ML-r²SCAN gives the cobalt iron rhodium sulfide CoFeRh4S8 (space group F-43m, cubic) an electronic dielectric permittivity εel (r2SCAN meta-GGA) of 17.3. ML-r2SCAN+rVV10 and HSE06 predicts that FrRbPa2Te6 (space group Fm-3m) has a high-frequency dielectric constant ε∞ of 10.8. ML-r²SCAN gives the strontium lanthanum indium oxide SrLa2In10O19 (space group C2, monoclinic) a high-frequency dielectric constant ε∞ of 4.31. ML-HSE06 gives the lanthanum magnesium cadmium phosphide LaMg2CdP3 (space group P6_3/mmc, hexagonal) a high-frequency dielectric constant ε∞ of 8.5.